Properties predicted by machine learning for known or invented materials (not simulated directly).

We ran ML-r²SCAN+rVV10 with HSE06 band edges on F-43m ScNiBi(110) on Ia-3 AgSbF6(100) and found that its valence band discontinuity ΔE_v (positive if higher in ScNiBi) is 3.54 eV.

When single-layer bismuth oxyiodide/Cu₃Au(111) is calculated with ML-r²SCAN+rVV10 with HSE06 band edges (remark: this method failed a lab check), the electron Schottky barrier is -0.45 eV.

When a (111) slab of AgInSeS (space group Cc, monoclinic) (from the bulk band edges) is calculated with ML-r²SCAN+rVV10, the ionisation energy is 5.71 eV.

When amorphous Ni-Si-B alloy (19 at.% Si and 8 at.% B, balance Ni) is calculated with ML-r2SCAN (remark: a learned potential made the glass; the modulus is about 15% above a fully relaxed glass's), the E-modulus is 130 GPa.

When a (013) slab of Ti₇C₆N (space group Immm, orthorhombic) is calculated with ML-r2SCAN, the surface energy σ is 1.75 J m⁻².

When a-Se-Ge-Te (31 at.% Ge and 31 at.% Te, balance Se) is calculated with ML-r²SCAN with HSE06's shift (remark: a learned potential made the glass; this method failed a lab check), the predicted optical band gap (Tauc) is 0.92 eV.

When amorphous Ge18Se73Te9 is calculated with ML-r2SCAN (remark: a learned potential made the glass), the total dielectric constant (electronic + ionic) is 9.5.

We ran ML-r2SCAN on MnRh₂B₄ (space group Immm, orthorhombic) and found that its bulk modulus B_0 is 245 GPa.

We ran ML-r2SCAN on the (110) surface of Mg6TiO8 (space group Fm-3m) and found that its ionisation energy is 5.48 eV.

We ran ML-r2SCAN on neutral Va_{Ti} in Ti₈Ru₁₃Ga₇ (space group R3m, rhombohedral) (Ti-rich chemical potentials) and found that its E_form is 2.51 eV.

We ran ML-r²SCAN+rVV10 on the (101) surface of Cr6Ni5Ir3Rh6 (space group P21/m) and found that its vacuum work function is 4.52 eV.

When amorphous tellurium aluminum niobium oxide (Te₀.₅₇Al₀.₃₈Nb₀.₀₅O₁.₈₃₅) is calculated with ML-r2SCAN (remark: a learned potential made the glass), the total dielectric constant (electronic + ionic) is 13.9.

When amorphous tantalum barium hafnium oxide (Ta₀.₆₂Ba₀.₂Hf₀.₁₈O₂.₁₁) is calculated with ML-r2SCAN (remark: a learned potential made the glass), the total dielectric constant (electronic + ionic) is 17.0.

We ran ML-r²SCAN+rVV10 with HSE06 band edges on a film of hexagonal YGa₂(112̄0) on rhombohedral magnesium titanate (0001) (remark: this method failed a lab check) and found that its electron Schottky barrier is 0.96 eV.

We ran ML-r2SCAN on N₄PdIn₃ (space group P4/mmm, tetragonal) and found that its plasma energy ħω_p is 3.40 eV.

When Ba₄CaCu₂Cr₄F₂₈ (space group C2, monoclinic) is calculated with ML-r²SCAN+U+rVV10, the effective mass of electrons is 29 m0.

When Sc₂MnTl₉Cl₁₆ (space group P1, triclinic) is calculated with ML-r²SCAN+U+rVV10, the hole effective mass is 2.98 m0.

We ran ML-r2SCAN on a neutral Au vacancy in SrAu2Al2 (space group I4/mmm) (Au-rich) and found that its E_form is 1.84 eV.

When a tetragonal calcium peroxide (001)/monoclinic zirconia(111̄) heterostructure, coincidence cell 2 is calculated with ML-r²SCAN+rVV10 with HSE06 band edges, the valence band discontinuity ΔE_v (positive if higher in CaO₂) is 0.61 eV.

When La₃Mg₂N₆ (space group I4/mmm, tetragonal) is calculated with ML-PBEsol, the E_f is -0.94 eV per atom.

We ran ML-r2SCAN on Y₆GeP₃S₂ (space group C2/m, monoclinic) and found that its plasma energy ħω_p is 3.64 eV.

We ran ML-r²SCAN with HSE06 band edges on Mg on In's site in Sr16ZnIn16Sn2O43 (space group P-1) (in the growth that favours it most) (remark: further charges may be stable) and found that its formation energy (E_F = E_g/2) is -0.02 eV.

When K6BrCl5 (space group C2/m) is calculated with ML-r²SCAN+rVV10, the hole effective mass is 4.8 m0.

We ran ML-r2SCAN on the (110) surface of HfFr3O6 (space group Cmm2) and found that its surface energy σ is 0.24 J m⁻².